Approximate values from a learned model for possibly hypothetical materials:

[ML-r²SCAN+SOC] Na2LiIrO4 (P2/m): valence spin splitting coefficient α = 0.0000 eV Å
[ML-r²SCAN+SOC] CsRb2Np3O12 (R-3m, No. 166): valence spin splitting coefficient α = 0.0000 eV Å
[ML-r²SCAN+SOC] TlBeSbF6 (P3, No. 143): valence spin splitting coefficient α = 0.0747 eV Å
[ML-r²SCAN+SOC] Al2Tl2AgHg4ICl8 (P-1): valence spin splitting coefficient α = 0.0000 eV Å
[ML-r²SCAN+SOC] Rb3AcMo2O9 (P-3m1, No. 164): valence spin splitting coefficient α = 0.0000 eV Å
[ML-r²SCAN+SOC] Sr2AcGaO5 (I4/mcm, No. 140): valence spin splitting coefficient α = 0.0000 eV Å
[ML-r²SCAN+SOC] Te2H7Se2NO (P-1, No. 2): valence spin splitting coefficient α = 0.0000 eV Å
[ML-r²SCAN+SOC] In2HfI4Cl2 (P3m1, No. 156): valence spin splitting coefficient α = 0.1861 eV Å